# A fitted model's guesses (not simulated directly)

When Zr2Mn4BePd8 (space group P2) is calculated with ML-r2SCAN+rVV10, the cohesive energy (E_coh) is 4.9 eV/atom.
We ran ML-r²SCAN on LiBe2BO4 (space group Pnma, #62) and found that its cohesive energy (E_coh) is 6.1 eV/atom.
When Ru7Pd3 (space group P4/mmm, #123) is calculated with ML-r²SCAN, the cohesive energy (E_coh) is 5.4 eV/atom.
When MoMn4Ni8Cd8 (space group P4/m, #83) is calculated with ML-r²SCAN, the cohesive energy (E_coh) is 3.1 eV/atom.
When Mg5Mn2Al2Pt10 (space group C2/c, #15) is calculated with ML-r²SCAN, the cohesive energy (E_coh) is 5.0 eV/atom.
When Sr4Pt (space group P2_1/c, #14) is calculated with ML-r²SCAN, the cohesive energy (E_coh) is 3.0 eV/atom.
We ran ML-r²SCAN on Ga4Ag2Sn6GePt2 (space group Cmmm, #65) and found that its cohesive energy (E_coh) is 3.5 eV/atom.
We ran ML-r²SCAN on Fr2NaTi6Bi3O18 (space group R3, #146) and found that its cohesive energy (E_coh) is 5.6 eV/atom.
When BaZnSnAs2 (space group I4mm) is calculated with ML-r²SCAN, the cohesive energy (E_coh) is 3.1 eV/atom.
We ran ML-r²SCAN on AuZr2 (space group Fm-3m, #225) and found that its cohesive energy (E_coh) is 5.3 eV/atom.
When Mn26V27Sn25 (space group R3, #146) is calculated with ML-r²SCAN, the cohesive energy (E_coh) is 3.9 eV/atom.
When Y3Pt3Ge (space group C2/m, #12) is calculated with ML-r²SCAN, the cohesive energy (E_coh) is 6.0 eV/atom.
When Ca7SmNi6O12Cl4 (space group Amm2) is calculated with ML-r2SCAN+rVV10, the cohesive energy (E_coh) is 5.3 eV/atom.
When (XeF2)8(AsF5)(IF5)7 (space group I4, #79) is calculated with ML-r2SCAN+rVV10, the cohesive energy (E_coh) is 2.3 eV/atom.
When SrCaCo4Si3P (space group P63/mmc) is calculated with ML-r²SCAN, the cohesive energy (E_coh) is 4.6 eV/atom.
When La2SbO (space group R-3m, #166) is calculated with ML-r2SCAN+rVV10, the cohesive energy (E_coh) is 5.8 eV/atom.
When NiSiTeO6 (space group P42nm) is calculated with ML-r²SCAN, the cohesive energy (E_coh) is 4.9 eV/atom.
We ran ML-r²SCAN on Zr9Zn12In6Si5Pt6 (space group Cmmm, #65) and found that its cohesive energy (E_coh) is 4.3 eV/atom.
We ran ML-r2SCAN+rVV10 on SrCa2Si2As4P3 (space group P-1) and found that its cohesive energy (E_coh) is 4.0 eV/atom.
We ran ML-r²SCAN on Sc2GeC (space group P6_3/mmc, #194) and found that its cohesive energy (E_coh) is 5.6 eV/atom.
We ran ML-r²SCAN on RbAg2NbTe4 (space group I222, #23) and found that its cohesive energy (E_coh) is 3.2 eV/atom.
When Sc4Ru4C7 (space group P2/m) is calculated with ML-r²SCAN, the cohesive energy (E_coh) is 6.7 eV/atom.
When Gd4Sc3Fe9O24 (space group P-3m1, #164) is calculated with ML-r²SCAN, the cohesive energy (E_coh) is 6.1 eV/atom.
When SrAg8In3 (space group R3m) is calculated with ML-r²SCAN, the cohesive energy (E_coh) is 2.8 eV/atom.
When Na3Sm4MgSbO4Te3 (space group Cm, #8) is calculated with ML-r²SCAN, the cohesive energy (E_coh) is 4.9 eV/atom.
When HfMg2MnInNiPd2 (space group P3m1) is calculated with ML-r²SCAN, the cohesive energy (E_coh) is 4.0 eV/atom.
We ran ML-r²SCAN on Ag15AuIr3In5 (space group Pmmn, #59) and found that its cohesive energy (E_coh) is 3.3 eV/atom.
When Rb3Zn2F7 (space group I4/mmm) is calculated with ML-r²SCAN, the cohesive energy (E_coh) is 3.8 eV/atom.
We ran ML-r²SCAN on Ti2Al5Si (space group P1, #1) and found that its cohesive energy (E_coh) is 4.4 eV/atom.
When ThSe4 (space group I222, #23) is calculated with ML-r2SCAN+rVV10, the cohesive energy (E_coh) is 4.6 eV/atom.
When Y3GaB2 (space group Pmmm) is calculated with ML-r²SCAN, the cohesive energy (E_coh) is 5.1 eV/atom.
When NbPtZn14 (space group Amm2, #38) is calculated with ML-r²SCAN, the cohesive energy (E_coh) is 2.1 eV/atom.